Estimates, from a fitted model

Columns: ML-estimated bandgap [eV]; ML-estimated atomic volume [Å³]
Cl<sub>13</sub>Cs<sub>3</sub>Eu<sub>3</sub>SrZn is 3.33 32.3
AgCaCl3 (Pm-3m) is 4.82 24.7
AlBa<sub>2</sub>O<sub>4</sub> is 3.97 16.16
Ba<sub>3</sub>FeO<sub>21</sub>Sb<sub>6</sub>Si is 2.60 14.01
Al<sub>3</sub>In<sub>2</sub>N<sub>5</sub> is 3.23 12.16
AsBiSe<sub>5</sub>Sr<sub>2</sub> is 1.13 28.1
Co<sub>3</sub>Sb<sub>2</sub>Se<sub>6</sub> is 0.52 20.0
KCu<sub>0.97</sub>Ag<sub>0.03</sub>SnSe<sub>3</sub> is 1.21 27.3
Sn0.5Pb0.5Se is 0.23 27.7
Al<sub>3</sub>K<sub>3</sub>O<sub>8</sub>Zr is 5.97 14.36
K2Sn3HgSe8 is 1.90 30.5
AgAs<sub>3</sub>Fe<sub>4</sub>H<sub>4</sub>O<sub>12</sub> is 2.23 11.96
SSi<sub>2</sub> is 1.26 20.4
GaAs<sub>0.7</sub>P<sub>0.3</sub>O<sub>4</sub> is 5.50 13.28
Mg<sub>0.2</sub>Cd<sub>0.8</sub>Se (F-43m, No. 216) is 2.14 27.5
Rb<sub>0.98</sub>K<sub>0.02</sub>TbSe<sub>2</sub> is 2.97 30.5
Ba<sub>3</sub>Br<sub>10</sub>Pb is 3.48 34.4
Sr<sub>0.01</sub>Ba<sub>0.99</sub>Ag<sub>2</sub>SnS<sub>4</sub> is 1.77 24.9
Ag<sub>3</sub>B<sub>2</sub>La<sub>3</sub>S<sub>11</sub> is 2.54 21.1
As<sub>3</sub>Na<sub>5</sub>Ti is 0.99 24.5
AsSe<sub>4</sub>Tl<sub>3</sub> is 1.28 29.2
Cd<sub>0.01</sub>Ca<sub>0.99</sub>Se is 4.17 26.0
C<sub>4</sub>HgMgN<sub>4</sub>Se<sub>4</sub> is 3.12 21.8
CsCoSe3O8 is 3.51 16.30